crystal, symmetry, case, functional, remark, ε(+1/0) − E_v [eV]
B (boron), Pnnm, Si_B center, ML-r²SCAN with HSE06 band edges, further charges may be stable, 2.01